Estimated by a model fitted to DFT

crystal, symmetry, system, theory, E_bind for (Li_{Si}–Sn_{Si})^{×} formed from Li_{Si}^{×} + Sn_{Si}^{×} (energy cost of separating the pair) [eV]
α-quartz SiO2, P3221, Li on Si's site next to Sn on Si's site, ML-hybrid DFT (HSE06), 1.13